{"compound": "Sc3Ti gate on a-SiO2", "method": "ML-DFT-r2SCAN", "remark": "a learned potential made the glass; this method failed a lab check", "effective work function (EWF) [eV]": 3.34}
{"compound": "AlNb on amorphous HfO2", "method": "ML-DFT-r2SCAN", "remark": "a learned potential made the glass; this method failed a lab check", "effective work function (EWF) [eV]": 3.59}
{"compound": "crystalline NbW gate on a-HfSiO4", "method": "ML-DFT-r2SCAN", "remark": "a learned potential made the glass; this method failed a lab check", "effective work function (EWF) [eV]": 4.19}
{"compound": "InMo gate on a-ZrO2", "method": "ML-DFT-r2SCAN", "remark": "a learned potential made the glass; this method failed a lab check", "effective work function (EWF) [eV]": 4.03}
{"compound": "V3Re gate on a-SiO2", "method": "ML-DFT-r2SCAN", "remark": "a learned potential made the glass; this method failed a lab check", "effective work function (EWF) [eV]": 3.97}
{"compound": "FeLu gate on a-HfO2", "method": "ML-DFT-r2SCAN", "remark": "a learned potential made the glass; this method failed a lab check", "effective work function (EWF) [eV]": 3.33}
{"compound": "Bi3Ta on amorphous ZrO2", "method": "ML-DFT-r2SCAN", "remark": "a learned potential made the glass; this method failed a lab check", "effective work function (EWF) [eV]": 4.35}
{"compound": "Ru3Al gate on a-HfSiO4", "method": "ML-DFT-r2SCAN", "remark": "a learned potential made the glass; this method failed a lab check", "effective work function (EWF) [eV]": 4.48}
{"compound": "largely disordered Pd3Ni gate on a-Al2O3, with 7 interfacial O atoms per nm²", "method": "ML-DFT-r2SCAN", "remark": "a learned potential made the glass; this method failed a lab check", "effective work function (EWF) [eV]": 6.39}
{"compound": "CdPt gate on a-ZrO2", "method": "ML-DFT-r2SCAN", "remark": "a learned potential made the glass; this method failed a lab check", "effective work function (EWF) [eV]": 4.28}
{"compound": "V3Ag gate on a-Al2O3", "method": "ML-DFT-r2SCAN", "remark": "a learned potential made the glass; this method failed a lab check", "effective work function (EWF) [eV]": 3.89}
{"compound": "crystalline Sc on amorphous Al2O3", "method": "ML-DFT-r2SCAN", "remark": "a learned potential made the glass; this method failed a lab check", "effective work function (EWF) [eV]": 3.35}
{"compound": "BeV gate on a-Al2O3", "method": "ML-DFT-r2SCAN", "remark": "a learned potential made the glass; this method failed a lab check", "effective work function (EWF) [eV]": 3.82}
{"compound": "IrLu gate on a-HfO2", "method": "ML-DFT-r2SCAN", "remark": "a learned potential made the glass; this method failed a lab check", "effective work function (EWF) [eV]": 3.56}
{"compound": "largely disordered Tl3Ni gate on a-HfSiO4, with 2 interfacial O atoms per nm²", "method": "ML-DFT-r2SCAN", "remark": "a learned potential made the glass; this method failed a lab check", "effective work function (EWF) [eV]": 4.56}
{"compound": "IrNi gate on a-HfO2, with 2 interfacial O atoms per nm²", "method": "ML-DFT-r2SCAN", "remark": "a learned potential made the glass; this method failed a lab check", "effective work function (EWF) [eV]": 4.92}